* cubic Ti₂Ga₃Co₂GeMoIr₂ in P4̄3m, #215: ML-r2SCAN imaginary part of the interband dielectric function at 2 eV 26.4
* orthorhombic Rh₁₂IrB₅ in Immm, #71: ML-r2SCAN imaginary part of the interband dielectric function at 2 eV 23.3
* Tb2SiP in Cmcm: ML-r2SCAN imaginary part of the interband dielectric function at 2 eV 10.9
* Nb4Zn7Ga5Ru6 in Cm: ML-r2SCAN imaginary part of the interband dielectric function at 2 eV 26.9
* rhombohedral Sc₁₀SiPIr₈ in R3̄m, #166: ML-r2SCAN+rVV10 imaginary part of the interband dielectric function at 2 eV 14.6
* Y10RuAg6 in P-31m: ML-r2SCAN imaginary part of the interband dielectric function at 2 eV 11.9
* tetragonal SrRhGa₆ in P4/mmm, #123: ML-r2SCAN imaginary part of the interband dielectric function at 2 eV 15.0
* tetragonal Sc₁₀Pt₄C₃ in I4/mmm, #139: ML-r2SCAN imaginary part of the interband dielectric function at 2 eV 13.8
* orthorhombic Mg₂In₃Ge in Pmm2, #25: ML-r2SCAN imaginary part of the interband dielectric function at 2 eV 20.9
* rhombohedral Ba₂CuFe in R3m, #160: ML-r2SCAN+rVV10 imaginary part of the interband dielectric function at 2 eV 11.9
* tetragonal Ag₂AuZn in I4/mmm, #139: ML-r2SCAN imaginary part of the interband dielectric function at 2 eV 3.17
* orthorhombic Pr₂RhGe₆ in Pbam, #55: ML-r2SCAN imaginary part of the interband dielectric function at 2 eV 20.1
* Ag3CdIn in P21/m: ML-r2SCAN imaginary part of the interband dielectric function at 2 eV 14.5
* monoclinic Y₃Rh₂Sn₄ in C2/m, #12: ML-r2SCAN imaginary part of the interband dielectric function at 2 eV 16.9
* tetragonal LaSn₄Pt₉Rh₉Au in P4/mbm, #127: ML-r2SCAN imaginary part of the interband dielectric function at 2 eV 27.0
* orthorhombic La₂Ti₆Ge₉ in Imm2, #44: ML-r2SCAN imaginary part of the interband dielectric function at 2 eV 19.8